At the ML-r2SCAN+rVV10 with HSE06 band edges level, Ba-site K in BaHgSe2 (space group Pmc21) (under the most favorable growth conditions for the defect) (remark: further charges may be stable) shows an E_form (E_F at midgap) of 0.2 eV.